Machine-learning estimates, not calculations

surrogate r2SCAN+rVV10 gives Fm-3m InTe(100) on R-3 BaSnF6(11-20) (remark: this method failed a lab check: work of separation) a work of separation per unit area of 0.33 J/m². surrogate r2SCAN+rVV10 predicts that the Ce(111)–WB(110) interface (remark: this method has passed no lab check, and failed one on pairs that react) has an interface separation energy of 3.44 J/m². surrogate r2SCAN+rVV10 predicts that AuSn4(001) [Ccce] covered by ZrNi3(10-10) [P63/mmc] has a work of separation per unit area of 2.85 J/m². surrogate r2SCAN+rVV10 predicts that the Pt3Sn(111)–CaWO4(001) interface (remark: this method failed a lab check: a work of adhesion's change between two substrates) has an interface separation energy of 0.49 J/m². surrogate r2SCAN+rVV10 predicts that Pm-3m Ti3InN(100) on Fm-3m PbS(100) (remark: this method failed a lab check: work of separation) has a work of separation per unit area of 2.28 J/m². surrogate r2SCAN+rVV10 gives TiIr3(100) [Pm-3m] covered by YPt2(111) [Fd-3m] a work of separation per unit area of 4.49 J/m². surrogate r2SCAN+rVV10 gives TiO2(100) [P42/mnm] covered by MoB2(10-11) [R-3m] (remark: this method failed a lab check: work of separation) a work of separation per unit area of 2.27 J/m². surrogate r2SCAN+rVV10 gives V(110) on VC(110) (rock salt structure) (remark: this method has passed no lab check, and failed one on pairs that react) an interface separation energy of 6.19 J/m².